ML estimates for real and hypothetical materials:

ML-DFT-HSE06 run on Fe(ScF4)F (C2/c), (001) surface, from the bulk band edges finished: ionization energy = 6.67 eV
ML-DFT-HSE06 run on Li2YAlS4(114) surface (I-42m), from the bulk band edges finished: ionization energy = 6.69 eV
ML-DFT-HSE06 run on BaSnO3(001) surface (Pnma), from the bulk band edges finished: ionization energy = 7.14 eV
ML-r2SCAN+rVV10 run on Tl2CdTe2(010) surface (Ibam), from the bulk band edges finished: ionization energy = 4.56 eV
ML-r2SCAN+rVV10 run on Sn2H3CPO3Cl2(001) surface (P-1), from the bulk band edges finished: ionization energy = 6.49 eV
ML-DFT-HSE06 run on BiInSe3(11-20) surface (R3m), from the bulk band edges finished: ionization energy = 5.72 eV
ML-DFT-HSE06 run on ZnGeSbAs(11-1) surface (Cc), from the bulk band edges finished: ionization energy = 4.67 eV
ML-DFT-r2SCAN run on B22P3S4(0001) surface (P-3m1), from the bulk band edges finished: ionization energy = 6.31 eV
ML-DFT-r2SCAN run on NaNi2CoO6(110) surface (Cm), from the bulk band edges finished: ionization energy = 6.24 eV
ML-DFT-HSE06 run on Ba3Sr3Te6Ir2Se6 (C2/m), (001) surface, from the bulk band edges finished: ionization energy = 4.96 eV
ML-DFT-r2SCAN run on Mn2SiS4 (Pnma), (301) surface, from the bulk band edges finished: ionization energy = 5.73 eV
ML-DFT-HSE06 run on Sr3P4(010) surface (Fdd2), from the bulk band edges finished: ionization energy = 3.66 eV
ML-DFT-HSE06 run on RbNiHClOF5 (P212121), (100) surface, from the bulk band edges finished: ionization energy = 8.24 eV
ML-DFT-r2SCAN run on Mg2Sn3O8(001) surface (C2/m), from the bulk band edges finished: ionization energy = 7.68 eV
ML-r2SCAN+rVV10 run on Ag4AlTe2I3(114) surface (I-4m2), from the bulk band edges finished: ionization energy = 5.61 eV
ML-r2SCAN+U run on La2MgNiF10 (C2/c), (11-2) surface, from the bulk band edges finished: ionization energy = 7.88 eV
ML-r2SCAN+rVV10 run on TlInS2 (P63/mmc), (21-30) surface, from the bulk band edges finished: ionization energy = 5.02 eV
ML-DFT-HSE06 run on H8PtO6 (R-3), (2-1-13) surface, from the bulk band edges finished: ionization energy = 7.23 eV
ML-r2SCAN+rVV10 run on Ba2SrMnTe4(001) surface (P2/m), from the bulk band edges finished: ionization energy = 3.51 eV
ML-DFT-r2SCAN run on BaGeO3(0001) surface (R-3), from the bulk band edges finished: ionization energy = 3.23 eV
ML-r2SCAN+rVV10 run on BeZn4S5 (P3m1), (11-20) surface, from the bulk band edges finished: ionization energy = 6.16 eV
ML-DFT-HSE06 run on Ag2FeAlO4(102) surface (I-42m), from the bulk band edges finished: ionization energy = 6.61 eV
ML-DFT-HSE06 run on AlSb (F-43m), (100) surface, from the bulk band edges finished: ionization energy = 5.30 eV
ML-DFT-r2SCAN run on LiCaVO4(011) surface (Cmcm), from the bulk band edges finished: ionization energy = 6.26 eV